Machine-learning estimates, not calculations

| Formula | Symmetry | Case | Functional | Remark | Result |
|---|---|---|---|---|---|
| La<sub>2</sub>O<sub>3</sub> (lanthanum(III) oxide) | P-3m1, no. 164 | O-vacancy-assisted migration of O-site As, hexagonal, +1 charge state | estimated r2SCAN meta-GGA | - | migration barrier 1.95 eV |
| bixbyite In2O3 | Ia-3 | W on In's site next to interstitial Cr | ML-estimated HSE06 hybrid DFT | - | E<sub>bind</sub> (neutral pair from neutral constituents, > 0 is attractive) 0.94 eV |
| CaF<sub>2</sub> (calcium difluoride) | Fm-3m, no. 225 | Ca-site Mg neighboring Ca-site Sr (Mg<sub>Ca</sub>–Sr<sub>Ca</sub>) | ML-HSE06 hybrid DFT | - | E<sub>bind</sub> (Fermi level in the middle of the gap, > 0 is attractive) 0.22 eV |
| C-type yttrium(III) oxide | - | Y-site Al neighboring O-site Te (Al<sub>Y</sub>–Te<sub>O</sub>) | estimated HSE06 hybrid DFT | shallow levels aren't counted | (-/0) charge transition level above the VBM 5.39 eV |
| WS2 | P63/mmc | Cr migration by the interstitial mechanism, bulk 2H, charge +1 | ML-predicted r2SCAN meta-GGA | - | migration barrier 0.96 eV |
| ZnTe (zinc telluride) | - | Cr interstitial neighboring a H interstitial (Cr<sub>i</sub>–H<sub>i</sub>) | ML-HSE06 hybrid DFT | - | E<sub>bind</sub> (neutral pair from neutral constituents, > 0 is attractive) 1.75 eV |
| CuAu-I ordered InGaAs<sub>2</sub> | P-4m2, no. 115 | In-site Mg neighboring Ga-site Zn (Mg<sub>In</sub>–Zn<sub>Ga</sub>), long-range-ordered alloy | ML-HSE06 hybrid DFT | shallow levels aren't counted | (-/0) charge transition level above the VBM 0.04 eV |
| GaN (gallium(III) nitride) | - | Ga-site Mn neighboring a Cu interstitial (Mn<sub>Ga</sub>–Cu<sub>i</sub>) | estimated HSE06 hybrid DFT | - | E<sub>bind</sub> (neutral pair from neutral constituents, > 0 is attractive) 2.65 eV |
| Al<sub>2</sub>O<sub>3</sub> (aluminium oxide) | R-3c, no. 167 | O-vacancy-assisted migration of O-site P, corundum, -1 charge state | surrogate HSE06 hybrid DFT | - | migration barrier 4.96 eV |
| ZnO (zinc(II) oxide) | - | Ge<sub>i</sub> diffusion, neutral | ML-r2SCAN meta-GGA | - | migration barrier 0.84 eV |
| α-quartz silicon dioxide | - | Si-site Na neighboring a K interstitial (Na<sub>Si</sub>–K<sub>i</sub>) | surrogate HSE06 hybrid DFT | shallow levels aren't counted | (0/+) charge transition level above the VBM 1.05 eV |
| monoclinic zirconium oxide | P2<sub>1</sub>/c, no. 14 | O-site Cl neighboring Zr-site W (Cl<sub>O</sub>–W<sub>Zr</sub>) | estimated HSE06 hybrid DFT | shallow levels aren't counted | (2-/-) charge transition level above the VBM 5 eV |
| polar orthorhombic hafnium dioxide | Pca2<sub>1</sub>, no. 29 | Hf-site Ti neighboring a Ni interstitial (Ti<sub>Hf</sub>–Ni<sub>i</sub>) | estimated HSE06 hybrid DFT | shallow levels aren't counted | (2+/3+) charge transition level above the VBM 1.15 eV |
| HfZrO<sub>4</sub> (hafnium zirconate) | Pc, no. 7 | O-site S neighboring Hf-site Sc (S<sub>O</sub>–Sc<sub>Hf</sub>), long-range-ordered alloy | ML-HSE06 hybrid DFT | - | E<sub>bind</sub> ((S<sub>O</sub>–Sc<sub>Hf</sub>)<sup>3+</sup> from S<sub>O</sub><sup>4+</sup> + Sc<sub>Hf</sub><sup>-</sup>, > 0 is attractive) 1.39 eV |
| SiC | P63mc | Fe migration by the vacancy mechanism, 4H, on Si's site, paired with a vacancy of Si, charge +3 | ML-predicted HSE06 hybrid DFT | - | migration barrier 5.5 eV |
| Ru (ruthenium metal) | - | Ru-vacancy-assisted migration of Ru-site C | ML-estimated r2SCAN meta-GGA | - | migration barrier 1.6 eV |
| c-boron nitride | - | B-site W neighboring a H interstitial (W<sub>B</sub>–H<sub>i</sub>) | surrogate HSE06 hybrid DFT | shallow levels aren't counted | (+/2+) charge transition level above the VBM 2.57 eV |
| Ge (germanium) | - | P at a substitutional site neighboring S at a substitutional site (P<sub>Ge</sub>–S<sub>Ge</sub>) | estimated HSE06 hybrid DFT | - | E<sub>bind</sub> (Fermi level at the valence band maximum, > 0 is attractive) 0.17 eV |
| AlN (aluminium nitride) | - | N-site Cl neighboring an Al vacancy (Cl<sub>N</sub>–V<sub>Al</sub>) | ML-HSE06 hybrid DFT | - | E<sub>bind</sub> ((Cl<sub>N</sub>–V<sub>Al</sub>)<sup>2-</sup> from Cl<sub>N</sub><sup>+</sup> + V<sub>Al</sub><sup>3-</sup>, > 0 is attractive) 3.92 eV |
| Si (elemental silicon) | - | In at a substitutional site neighboring a vanadium interstitial | surrogate HSE06 hybrid DFT | - | E<sub>bind</sub> ((In<sub>Si</sub>–vanadium<sub>i</sub>)<sup>+</sup> from In<sub>Si</sub><sup>-</sup> + vanadium<sub>i</sub><sup>2+</sup>, > 0 is attractive) 1.12 eV |
| GeO<sub>2</sub> (germanium oxide) | P4<sub>2</sub>/mnm, no. 136 | Ga<sub>i</sub> diffusion, rutile, +3 charge state | estimated r2SCAN meta-GGA | - | migration barrier 0.29 eV |
| Sc<sub>2</sub>O<sub>3</sub> (scandium(III) oxide) | Ia-3, no. 206 | Br<sub>i</sub> diffusion, bixbyite, -1 charge state | ML-predicted r2SCAN meta-GGA | - | migration barrier 1.68 eV |
| GaAs (gallium(III) arsenide) | - | Ga-on-As antisite neighboring Ga-site Lu (Ga<sub>As</sub>–Lu<sub>Ga</sub>) | ML-estimated HSE06 hybrid DFT | - | E<sub>bind</sub> (neutral pair from neutral constituents, > 0 is attractive) 0.32 eV |
| cubic diamond (carbon) | - | Al at a substitutional site neighboring a Cr interstitial (Al<sub>C</sub>–Cr<sub>i</sub>) | estimated HSE06 hybrid DFT | - | E<sub>bind</sub> ((Al<sub>C</sub>–Cr<sub>i</sub>)<sup>+</sup> from Al<sub>C</sub><sup>-</sup> + Cr<sub>i</sub><sup>2+</sup>, > 0 is attractive) 3.31 eV |
| beta-trisilicon tetranitride | P6<sub>3</sub>/m, no. 176 | Li interstitial neighboring a Li interstitial (Li<sub>i</sub>–Li<sub>i</sub>) | surrogate HSE06 hybrid DFT | - | E<sub>bind</sub> (Fermi level in the middle of the gap, > 0 is attractive) -0.52 eV |
| zinc-blende ZnS | F-43m, no. 216 | Zn-site Sr neighboring Zn-site W (Sr<sub>Zn</sub>–W<sub>Zn</sub>) | ML-estimated HSE06 hybrid DFT | - | E<sub>bind</sub> ((Sr<sub>Zn</sub>–W<sub>Zn</sub>)<sup>2-</sup> from Sr<sub>Zn</sub><sup>0</sup> + W<sub>Zn</sub><sup>2-</sup>, > 0 is attractive) 0.09 eV |
| InP (indium(III) phosphide) | - | In-site B neighboring a C interstitial (B<sub>In</sub>–C<sub>i</sub>) | ML-predicted HSE06 hybrid DFT | shallow levels aren't counted | (+/2+) charge transition level above the VBM 0.65 eV |
| Cu2O | Pn-3m | interstitial Cl next to interstitial Fe | ML-estimated HSE06 hybrid DFT | - | E<sub>bind</sub> (neutral pair from neutral constituents, > 0 is attractive) 1.64 eV |
| zinc-blende SiGe | F-43m | As on Ge's site next to interstitial Be, an ordered alloy | ML-estimated HSE06 hybrid DFT | - | E<sub>bind</sub> ((As<sub>Ge</sub>–Be<sub>i</sub>)<sup>+</sup> from As<sub>Ge</sub><sup>+</sup> + Be<sub>i</sub><sup>0</sup>, > 0 is attractive) 0.22 eV |
| GaP | F-43m | Sn migration by the interstitial mechanism, zinc-blende, charge +4 | ML-predicted r2SCAN meta-GGA | - | migration barrier 2.14 eV |
| LaAlO<sub>3</sub> (lanthanum aluminum oxide) | R-3c, no. 167 | N<sub>i</sub> diffusion, rhombohedral, -1 charge state | ML-predicted HSE06 hybrid DFT | - | migration barrier 1.43 eV |
| CdTe (cadmium(II) telluride) | - | Cd-vacancy-assisted migration of Cd-site K, -3 charge state | estimated r2SCAN meta-GGA | - | migration barrier 1.61 eV |